These calculated values have been blurred a little, so none is exact

crystal; case; theory; remark; transition level below conduction band (+1/-1) [eV]
monoclinic hafnia; Ca(Hf)–Nb(Hf) pair; approximate HSE06 hybrid DFT; the host may rearrange around Ca_Hf–Nb_Hf(+1); 5.08
θ-aluminum oxide; Mg(Al)–V(Al) pair; approximate HSE06 hybrid DFT; "the host may rearrange around Mg_Al–v_Al(+1); Mg_Al–v_Al can rearrange into a lower defect"; 5.97